Output of a DFT surrogate for materials that may not exist.

formula  symmetry  functional  result
InP (110) with a Zr5Ge3 overlayer  -  ML-r2SCAN meta-GGA  interface energy -0.12 J/m²
Ag3La3Sr6Rb2F26(100) slab  I4/mmm  ML-r2SCAN meta-GGA  ionization potential 5.32 eV